Surrogate-model predictions

Crystal, Functional, Remark, Work of separation [J/m²]
P-6m2 WC (10-10) grown on I-4 InPS4 (100), ML-r²SCAN+rVV10, this method failed a lab check: work of separation, 1.17
Im-3m Fe(111) on P63/mmc Cd(0001), ML-r²SCAN+rVV10, -, 2.07
Pb (001) on CoSi2 (111) (fluorite structure), ML-r²SCAN+rVV10, "this method has passed no lab check, and failed one on pairs that react", 1.7
P6_3/mmc Er (0001) grown on Im-3m Mo (110), ML-r²SCAN+rVV10, -, 3.63